Properties predicted by machine learning for real and hypothetical materials (not simulated directly).

When AgBiF4 in Cmmm is calculated with ML-r2SCAN meta-GGA, the hole density of states mass is 8.9 m_e.

When monoclinic CuLu$_2$(P$_2$O$_7$)$_2$ in P2$_1$/c is calculated with ML-r2SCAN meta-GGA, the hole density of states mass is 10.3 m_e.

We ran ML-r²SCAN+U on rhombohedral Mn$_3$U(PO$_4$)$_6$ in R3 and found that its hole density of states mass is 14.3 m_e.

We ran ML-r2SCAN meta-GGA on Ce2Bi12Pd6O33 in P-1 and found that its hole density of states mass is 6.4 m_e.

We ran ML-r2SCAN meta-GGA on Ba2CaO3 in C2/c and found that its hole density of states mass is 5.5 m_e.

We ran ML-r²SCAN+rVV10 on monoclinic BiSnBS$_4$ in P2$_1$ and found that its hole density of states mass is 1.91 m_e.

When monoclinic AgGa$_4$P$_3$Se$_2$ in C2/c is calculated with ML-r²SCAN+rVV10, the hole density of states mass is 1.52 m_e.

When PuP2O7 in P-1 is calculated with ML-r²SCAN+rVV10, the hole density of states mass is 8.3 m_e.

We ran ML-r²SCAN+rVV10 on tetragonal In$_2$GaAlP$_4$ in I$\bar{4}$ and found that its hole density of states mass is 1.35 m_e.

We ran ML-r²SCAN+U on orthorhombic Rb$_2$AlO$_3$ in Cmce and found that its hole density of states mass is 9.9 m_e.

We ran ML-r2SCAN meta-GGA on monoclinic SrLaCuGaO$_5$ in C2/m and found that its hole density of states mass is 2.28 m_e.

We ran ML-r²SCAN+rVV10 on C3ScH9 in P-1 and found that its hole density of states mass is 7.8 m_e.